Properties predicted by machine learning for possibly hypothetical materials

Q: What does ML-DFT-HSE06 give for MoWFeSr₃O₉ in No. 55?
A: The predicted band gap is 0.44 eV.

Q: What does ML-DFT-HSE06 give for Pd₃Se₈ in No. 148?
A: The predicted band gap is 0.00 eV.

Q: What does ML-DFT-HSE06 give for Ga₂EuTe₄ in No. 66?
A: The predicted band gap is 0.97 eV.

Task: estimate the ML-DFT-HSE06 result for Na₂SiMnO₄ in No. 10.
Answer: predicted band gap 3.46 eV

Task: estimate the ML-DFT-HSE06 result for Rh₂NAt in No. 194.
Answer: predicted band gap 0.00 eV

Task: estimate the ML-DFT-HSE06 result for PdHfPb in No. 129.
Answer: predicted band gap 0.00 eV

Task: estimate the ML-DFT-HSE06 result for CdAlSbSe in I212121.
Answer: predicted band gap 1.36 eV

Task: estimate the ML-GW (G₀W₀@r2SCAN) result for ZnMnP₇ in No. 1.
Answer: predicted band gap 0.77 eV

Task: estimate the ML-DFT-HSE06 result for Sc₅Li₁₈Sb₃As₇P in No. 123.
Answer: predicted band gap 0.54 eV

Task: estimate the ML-G0W0 with spin-orbit coupling result for Ga₂ZnTe₄ in No. 82.
Answer: predicted band gap 1.83 eV

Task: estimate the ML-DFT-HSE06 result for C₂₆H₂₂O₁₀ in No. 2.
Answer: predicted band gap 3.25 eV

Task: estimate the ML-DFT-HSE06 result for VCaO₃F in No. 190.
Answer: predicted band gap 4.77 eV

Q: What does ML-DFT-HSE06 give for ordered Ba₀.₄Ca₀.₆SiNi₂ in No. 29?
A: The predicted band gap is 0.00 eV.

Q: What does ML-DFT-HSE06 give for Y₁₆Sb₁₅MnO₄₈ in No. 1?
A: The predicted band gap is 2.15 eV.

Task: estimate the ML-DFT-HSE06 result for MgNa₄N₂ in No. 71.
Answer: predicted band gap 0.80 eV

Q: What does ML-DFT-HSE06 give for GeRu₂O₆ in No. 65?
A: The predicted band gap is 1.49 eV.

Q: What does ML-DFT-HSE06 give for NaCl-type CdSe?
A: The predicted band gap is 0.29 eV.

Q: What does ML-DFT-HSE06 give for Ni₁₃Ta₃Ti₂Te₂ in No. 115?
A: The predicted band gap is 0.00 eV.

Q: What does ML-GW (G₀W₀@r2SCAN) give for CuNd₂BaO₅ in No. 127 (remark: 4f levels left out)?
A: The predicted band gap is 3.15 eV.

Q: What does ML-DFT-HSE06 give for NH₄RhF₄ in No. 62?
A: The predicted band gap is 3.68 eV.

Q: What does ML-DFT-HSE06 give for Al₂SrSe₄ in No. 9?
A: The predicted band gap is 3.70 eV.

Q: What does ML-DFT-HSE06 give for TiMn₈Sr₈Si₇O₃₂ in No. 8?
A: The predicted band gap is 3.77 eV.

Task: estimate the ML-DD-r2SCANH with spin-orbit coupling result for Nb₄Bi₂CaK₂O₁₅ in No. 36.
Answer: predicted band gap 4.15 eV

Task: estimate the ML-DFT-HSE06 result for Sr₅P₃O₁₂Br in No. 176.
Answer: predicted band gap 6.66 eV